Rough figures, taken from calculations and perturbed at random.

Question: For the Zn₀.₃₁₂₅Mg₀.₆₈₇₅S₀.₈₁₂₅Se₀.₁₈₇₅/MgS₁₋ₓSeₓ (x = 0.0625) interface, (001) orientation, at the in-plane lattice constant of Zn₀.₉₃₇₅Cd₀.₀₆₂₅Se, what is the CBO (second layer − the first layer) in approximate HSE06+SOC? Answer: about 0.13 eV.
[approximate DFT (r2SCAN)] The E_seg (from bulk Si) for Cl as an interstitial at the interface of Ge on Si(001) (1.69×10¹⁴ per cm²) (remark: another sort of site lies lower) is about 0.0 eV.
In approximate DFT (r2SCAN), the dopant–vacancy binding energy (positive for a bound pair) associated with V_Ag-mediated Mg_Ag diffusion in elemental silver (Ag) (Fm-3m, #225, fcc) is about 0.07 eV.
Property: VBO (film − the substrate); system: I4/mmm Sr2TiO4(001) on I-4 ZnGa2Se4(100); approximate r2SCAN+rVV10 with HSE06 band edges value: 1.31 eV.
Evaluating the binding energy (positive if bound) for neutral pair from neutral constituents for the C_O–N_O center in m-hafnium dioxide (remark: a level of C_O–N_O may be missing) with approximate hybrid DFT (HSE06) gives about 3.03 eV.
